Surrogate-model predictions (not calculations).

ML-DFT-r2SCAN predicts that Zr3Tl2B4 (P-6m2) has a heat of formation of -0.7 eV atom⁻¹.
ML-r2SCAN+rVV10 gives a-In40Se60 (at.%) (remark: a learned potential made the glass) an E of 35 GPa.
ML-r2SCAN+rVV10 with HSE06 band edges gives a V3Si(111) contact on La3TaO7(110) (remark: this method failed a lab check) an n-type barrier height of 1.1 eV.
ML-r2SCAN+rVV10 with HSE06 band edges gives a Co2FeAl(110) contact on BP(110) (remark: this method failed a lab check) an n-type barrier height of 1.2 eV.
ML-r2SCAN+rVV10 gives Mo-terminated SrMoO3(001) with a Sb(0001) overlayer (remark: this method failed a lab check) an interfacial work of separation of 0.9 J/m^2.
ML-DFT-r2SCAN predicts that Ac2Ru(101) surface (Pnma, no. 62) has an E_vac − EF of 2.6 eV.
ML-r2SCAN+rVV10 gives the (0001) surface of BO (P63/mmc) a VBM depth below vacuum of 6.4 eV.
an ML model of a dielectric-dependent hybrid with spin–orbit coupling gives β-Al1.25Ga0.75O3/β-Ga2O3 on β-Al0.5In0.25Ga1.25O3(−201) (remark: this method failed a lab check) a valence band lineup (β-Al1.25Ga0.75O3 measured from β-Ga2O3) of -0.3 eV.
ML-DFT-r2SCAN predicts that Ga and Cu on each other's sites in CuGaTeS (I2_12_12_1, no. 24) (charge: 0) has an energy required to interchange two atoms on nearby lattice sites of 0.8 eV.
ML-r2SCAN+rVV10 with HSE06 band edges predicts that Sn-terminated SrSnO3(010) with a Ta(110) overlayer has an n-type barrier height of 0.2 eV.
ML-r2SCAN with HSE06's shift predicts that a-(HfO2)0.63(Ta2O5)0.192(Y2O3)0.116(La2O3)0.062 (remark: a learned potential made the glass; this method failed a lab check) has a predicted band gap energy by the Tauc method of 5.0 eV.
ML-DFT-r2SCAN predicts that KNa7H8O8 (Pmma) has an effective mass of holes of 12 m_e.